Estimates from a network trained on simulations for known or invented materials (not first-principles results)

## AuBr₁₂KTl₆ (space group #2)
ML-r²SCAN+rVV10 results
predicted band gap: 0.90 eV

## (101̄4)-oriented Ga₈GeSi₄ surface (space group #166)
ML-GGA-PBEsol results
work function φ: 4.46 eV

## Ba5CaLa4 (space group Pbcn)
ML-r²SCAN results
predicted band gap: 0.00 eV

## Au₂Ge₄La₃Pt₂ (space group #71)
ML-r²SCAN results
predicted band gap: 0.00 eV

## glassy Ca-Zr-Ta-O (cation ratio Ca:Zr:Ta = 53:27:20)
ML-r²SCAN with HSE06's shift results
remark: a learned potential made the glass; this method failed a lab check
predicted Tauc bandgap Eg: 5.18 eV

## (101̄0)-oriented CCo₃In surface (space group #194)
an ML model of the study of adsorption in HSE06+D4 (starting from r²SCAN's structures) results
E_ads(F) from HSE06+D4: -0.57 eV

## (100)-oriented AsCo surface (space group #225)
ML-r²SCAN+rVV10 results
surface energy: 0.98 J/m²

## HfLi₂MgO₄ (space group #115), neutral oxygen vacancy, O-rich conditions
ML-r²SCAN results
E_form: 7.07 eV

## non-crystalline iron-hafnium-nickel (75 at.% Fe, 17 at.% Hf and 8 at.% Ni)
ML-r²SCAN results
remark: a learned potential made the glass
mass per unit volume: 9.58 g/cc

## Zn15Sn16GeO48 (space group R3)
ML-r²SCAN results
static k value: 17.7

## Ga₂Ge₃O₁₇Pd₃Ti (space group #145)
ML-r²SCAN results
compression modulus: 176 GPa

## Rb₂PtC₂(101̄0) [P3̄m1]/ZnO(101̄0) [P6₃mc] heterojunction
ML-r²SCAN+rVV10 with HSE06 band edges results
valence band offset ΔEv (positive if lower in ZnO): 2.58 eV